All results below come from a machine-learned surrogate that estimates what the named method would give; none is a calculation or measurement. Some random noise has been added.

Question: For germanium occupying one Si site at the plane of contact between Mo₈P₅ (relaxed from COD 1527600) and Si(111) (remark: an idealized interface), what is the segregation energy (energy change on moving the dopant from inside the semiconductor to its most stable interface site) in ML-r²SCAN? Answer: -0.1 eV.
ML-r²SCAN dopant segregation energy (positive if the dopant prefers the semiconductor interior to every interface site) for the Ni₂B (relaxed from COD 1511265)/Si(111) heterointerface hosting one hydrogen atom in an interstitial position (remark: an idealized interface): -1.3 eV.
[ML-r²SCAN] The bulk-to-interface segregation energy for the C_Ge substitutional defect at the buried interface of Ta-covered Ge(100) (remark: an idealized interface) is -1.64 eV.
Going by ML-r²SCAN, the bulk-to-interface segregation energy for carbon at an interstitial site at the buried interface of Sc-covered Ge(111) (remark: an idealized interface) should be -3.9 eV.
Here the segregation energy (final minus initial energy as the dopant leaves the semiconductor interior for the best interface site) for boron on a host lattice site at the interface of Sc₂Pt (relaxed from COD 2106085) on Si(110) (remark: an idealized interface) is given by ML-r²SCAN as -1.1 eV.
Property: best-site segregation energy; system: interstitial zirconium in the interfacial region of Mo (bcc)/Si(111) (remark: an idealized interface); ML-r²SCAN value: -2.6 eV.
We consider sulfur occupying one Si site where TaRh₃ meets Si(110) (remark: an idealized interface), for which the ML-r²SCAN bulk-to-interface segregation energy is -2.5 eV.
Note that the ML-r²SCAN interface segregation energy (referenced to the dopant inside the semiconductor, negative if the best interface site attracts it) for a single cobalt interstitial at the boundary between Ge(100) and a film of HfSi₂ (remark: an idealized interface) is -3.1 eV.
With ML-r²SCAN, the dopant segregation energy (best interface site relative to the semiconductor interior, negative if the interface is preferred) for a single boron interstitial in the interfacial region of TaB (relaxed from COD 2310099)/SiGe(110) (remark: an idealized interface) is -3.5 eV.
The best-site segregation energy for zinc at an interstitial site sitting between the HfSiO₄ film and the Si(100) surface (remark: an idealized interface; a learned potential made the glass), according to ML-r²SCAN, is -0.28 eV.
At the ML-r²SCAN level, the dopant segregation energy (best interface site relative to the semiconductor interior, negative if the interface is preferred) for aluminum on the Si sublattice at the interface of ZrCr₂ on Si(100) (remark: an idealized interface) is -1.2 eV.
Next is a single chromium interstitial at the interface that Si(100) forms with ZrGe₂ (remark: an idealized interface), where ML-r²SCAN puts the segregation energy at about -1.64 eV.
